Estimated by a model fitted to DFT

Formula & Space group & Case & Method & Result \\
\hline
β-gallia & - & Hf$_{\mathrm{Ga}}$–Sr$_{\mathrm{Ga}}$ & ML-predicted HSE06 & binding energy for Hf$_{\mathrm{Ga}}^{+}$ + Sr$_{\mathrm{Ga}}^{-}$ → (Hf$_{\mathrm{Ga}}$–Sr$_{\mathrm{Ga}}$)$^{0}$ (energy released on pairing) 0.5 eV \\
diamond cubic Si & Fd-3m & Ag on Si's site next to Bi on Si's site & ML-estimated HSE06 & binding energy for E$_{F}$ = E$_{v}$ + E$_{g}$/2 (energy released on pairing) 0.62 eV \\